Estimated by a model fitted to DFT

LaPt2 (111)/tetragonal BaTiO3 (100) junction by ML-predicted r2SCAN+rVV10 (remark: this method failed a lab check: work of separation) => ideal work of separation (W_sep) 2.7 J m⁻²
Cmcm YSi(111) on P4/mbm Nb3Si2(110) by ML-predicted r2SCAN+rVV10 => ideal work of separation (W_sep) 3.2 J m⁻²
LiZn (100)/FePt (001) junction by ML-predicted r2SCAN+rVV10 => ideal work of separation (W_sep) 3.3 J m⁻²
Co2Al9 (001)/PbF2 (110) junction by ML-predicted r2SCAN+rVV10 (remark: this method failed a lab check: work of separation) => ideal work of separation (W_sep) 0.9 J m⁻²
Fe (110)/LaOF (101) junction by ML-predicted r2SCAN+rVV10 (remark: this method failed a lab check: work of separation) => ideal work of separation (W_sep) 1.3 J m⁻²
Nb3Se4 (11-20)/ThS2 (001) junction by ML-predicted r2SCAN+rVV10 (remark: this method failed a lab check: work of separation) => ideal work of separation (W_sep) 0.8 J m⁻²
TaO2 (100)/KZnF3 (110) junction by ML-predicted r2SCAN+rVV10 (remark: this method failed a lab check: work of separation) => ideal work of separation (W_sep) 1.2 J m⁻²
Zn (0001) on top of Mo-ended Mo3Si (001) by ML-predicted r2SCAN+rVV10 (remark: this method has passed no lab check, and failed one on pairs that react) => separation work 3 J m⁻²
LaH2 (110)/GaAs (110) junction by ML-predicted r2SCAN+rVV10 (remark: this method failed a lab check: work of separation) => ideal work of separation (W_sep) 1.8 J m⁻²
Ge (100)/TaON (111) junction by ML-predicted r2SCAN+rVV10 => ideal work of separation (W_sep) 1.2 J m⁻²
BAsO4 (100)/CaBr2 (100) junction by ML-predicted r2SCAN+rVV10 => ideal work of separation (W_sep) 0.7 J m⁻²
Ni(111) on Sc-ended ScB2(11−21) (aluminium diboride structure) by ML-predicted r2SCAN+rVV10 (remark: this method has passed no lab check, and failed one on pairs that react) => separation work 3.1 J m⁻²
Ta2Se3 (10-1)/Li2CeP2 (0001) junction by ML-predicted r2SCAN+rVV10 (remark: this method failed a lab check: work of separation) => ideal work of separation (W_sep) 0.4 J m⁻²
Pm-3m ErMg(100) on Cmcm ScSi(111) by ML-predicted r2SCAN+rVV10 => ideal work of separation (W_sep) 2.3 J m⁻²
Co2FeAl (100)/GaP (110) junction by ML-predicted r2SCAN+rVV10 (remark: this method failed a lab check: work of separation) => ideal work of separation (W_sep) 3.1 J m⁻²
Au (111) on top of Ga-ended Ti2GaC (0001) by ML-predicted r2SCAN+rVV10 (remark: this method has passed no lab check, and failed one on pairs that react) => separation work 2.6 J m⁻²